Surrogate-model predictions

With ML-r2SCAN+rVV10, we obtain for C(0001) [P63/mmc] on Co2B(211) [I4/mcm] a work of interfacial separation of 0.25 J/m². Calculations on F-43m BeS(111)A on P63mc PbI2(0001) [4H polytype] with ML-r2SCAN+rVV10 yield a work of interfacial separation of 0.26 J/m².